Machine-learning estimates, not calculations

Al on Zn's site next to interstitial N in wurtzite ZnO was studied in estimated HSE06 (remark: shallow levels aren't counted), where its transition level for +1/0 relative to the VBM equals 0.99 eV.
The Zn_Al-Zn_Al pair in wurtzite AlN in P63mc was studied in ML-HSE06, where its binding energy for Zn_Al(0) + Zn_Al(+1) → Zn_Al–Zn_Al(+1) equals 0.19 eV.
A vacancy of Al next to interstitial O in α-Al2O3 was studied in ML-estimated HSE06, where its binding energy of the pair in charge state -3 equals 0.81 eV.
Within estimated HSE06, a lithium atom occupying a calcium site next to an extra, interstitial sodium atom in fluorite CaF2 is found to have a defect-pair binding energy for Li_Ca(-1) + Na_i(+1) → Li_Ca–Na_i(0) of 1.16 eV.
Within ML-predicted r2SCAN, interstitially diffusing Ta in charge state +4 in GaAs (zinc-blende) is found to have a migration barrier of 1.95 eV.
Within estimated HSE, a pair made of vanadium at an interstitial site and a substitutional Te dopant in diamond cubic Si (remark: shallow levels aren't counted) is found to have a transition level below conduction band (+1/0) of 0.09 eV.
W on Hf's site next to interstitial Cu in monoclinic HfO2 in P21/c was studied in ML-HSE06 (remark: shallow levels aren't counted), where its transition level below conduction band (0/-1) equals 0.83 eV.
Ag in place of one Ga atom paired with a N atom at an interstitial site in wurtzite GaN was studied in estimated HSE06, where its binding energy of the +2 complex equals 2.07 eV.
Within estimated HSE06, F occupying one O site with Te substituting for O as its nearest neighbour in cubic Y2O3 in Ia-3 is found to have a binding energy at E_F = mid-gap of 0.43 eV.
Within ML-estimated HSE06, N at an interstitial site immediately neighbouring Ag at a site normally held by Zn in crystalline InGaZnO4, with Ga and Zn ordered in rows is found to have a binding energy, neutral complex from neutral partners of 1.49 eV.
The Ca_Zr-W_Zr pair in m-ZrO2 was studied in ML-estimated HSE06, where its binding energy at E_F = the host's own trapped hole's level equals 0.37 eV.
Within ML-HSE06, beryllium in place of one tin atom next to a missing oxygen atom in romarchite (SnO) is found to have a binding energy (positive if they attract) (Be_Sn(0) + v_O(+1) → Be_Sn–v_O(+1)) of 0.82 eV.
Ta on the Ga site paired with a Ga vacancy in charge state -2 in GaSb in F-43m (zinc-blende) was studied in ML-predicted r2SCAN, where its activation energy for migration equals 1.9 eV.
Nb at a site normally held by In with Cu on the In sublattice as its nearest neighbour in bixbyite In2O3 in Ia-3 was studied in ML-estimated HSE06 (remark: shallow levels aren't counted), where its +1/0 thermodynamic level (from VBM) equals 1.11 eV.
The Re_Sn–V_Sn complex in the -2 charge state in rutile SnO2 was studied in ML-r2SCAN, where its migration enthalpy equals 3.69 eV.
Interstitial C next to interstitial vanadium (V, which isn't a vacancy) in α-quartz SiO2 in P3221 was studied in ML-estimated DFT-HSE06 (remark: shallow levels aren't counted), where its transition level above valence band (+1/0) equals 4.23 eV.
Within ML-predicted HSE06, B occupying one Ge site directly beside Cr at a site normally held by Ge in diamond-cubic Ge in Fd-3m is found to have an equilibrium binding energy at the valence band's top of 0 eV.
Within surrogate HSE06, the F_O-Ta_Zr pair in zircon (ZrSiO4) is found to have a binding energy for F_O(-1) + Ta_Zr(0) → F_O–Ta_Zr(-1) of 0.65 eV.
The As_La-Sc_La pair in rhombohedral LaAlO3 was studied in ML-estimated HSE06 (remark: shallow levels aren't counted), where its -2/-4 level below the conduction band minimum equals 0.42 eV.
Within estimated HSE06, Sb(i)(-1) in BeO (wurtzite) is found to have a rate-limiting migration barrier of 1.05 eV.
Li on C's site next to a vacancy of C in C in Fd-3m was studied in ML-estimated HSE06, where its binding energy for E_F pinned at mid-gap equals 7.74 eV.
Substitutional Al on the Ga site paired with one Mo atom in place of a host Ga atom at nearest-neighbour distance in beta-Ga2O3 in C2/m was studied in ML-estimated HSE06 (remark: shallow levels aren't counted), where its +2/+1 thermodynamic level (from VBM) equals 2.04 eV.
Within surrogate HSE06, one Ca atom in place of a host Hf atom and Y on the Hf sublattice side by side in Hf0.5Zr0.5O2 in hafnia's polar orthorhombic form, with Hf and Zr in alternate (001) planes is found to have a binding energy (attraction positive) for Ca_Hf(0) + Y_Hf(-1) → Ca_Hf–Y_Hf(-1) of 0.3 eV.
Within estimated HSE06, the 1NN complex of one C atom in place of a host Ti atom with Fe occupying one Ti site in tetragonal SrTiO3 (remark: shallow levels aren't counted) is found to have a transition level above valence band (+3/+2) of 0.42 eV.
Cl(N) diffusing via V(N) with charge +3 in BN (zinc-blende) was studied in ML-predicted HSE06, where its long-range migration barrier equals 6.93 eV.
Substitutional Li on the In site with an extra H atom between lattice sites as its nearest neighbour in zinc-blende InP was studied in ML-estimated HSE06, where its energy lowering upon pairing, Li_In(-2) + H_i(+1) → Li_In–H_i(-1) equals 1.38 eV.
A carbon vacancy beside a Ge_C substitution in 3C-SiC was studied in ML-HSE06 (remark: shallow levels aren't counted), where its distance of the +2/0 level below the conduction band equals 0.61 eV.
The C_O-In_Ti pair in rutile TiO2 in P42/mnm was studied in ML-estimated HSE06, where its pair binding energy (C_O(+6) + In_Ti(-1) → C_O–In_Ti(+5)) equals 0.58 eV.
Within estimated HSE06, the Mo_Ge-Li_i complex in α-quartz GeO2 is found to have a neutral-state association energy of 0.76 eV.
Ga on W's site next to Ta on W's site in bulk 2H-WS2 was studied in estimated HSE06, where its neutral complex dissociation energy equals 0.13 eV.
A nearest-neighbor pair of an extra, interstitial Cu atom and substitutional Cd on the Si sublattice in sinoite (Si2N2O) was studied in ML-HSE06, where its energy released by the reaction Cd_Si(-2) + Cu_i(+1) → Cd_Si–Cu_i(-1) equals 2.18 eV.
Within ML-estimated r2SCAN, interstitial Au atoms [+1] in GaP (zinc-blende) is found to have a diffusion barrier of 0.55 eV.